Estimates, from a fitted model

For each compound: ML-estimated bandgap [electronvolts]; ML-estimated Debye temperature Θ_D [K]
Sn3NiCs2S8 1.84 192
Ca2.85Zn0.15N2 (space group Ia-3, No. 206) 1.77 456
PrP2TlS6 2.72 208
Zn3Li6Sr6I3N7 2.28 308
Ga0.95Mn0.05N 2.94 597
Sr2CaS3 4.27 349
Ga0.201Se2Ir0.469 0.95 225
ZnTl2Se2 1.41 136
SrS0.98Mo0.02O4 6.02 355
Mg(PO3)2 8.50 616
La0.3H3Al0.7 (space group Fm-3m, No. 225) 3.60 509
Ba0.4Sr1.6ZnWO6 3.63 365
KTa3S4O12 3.74 293
Cu3Fe4BaO12 0.31 522
La5Hg4CsS12 2.43 210
SrCuI2.8Br1.2 2.69 131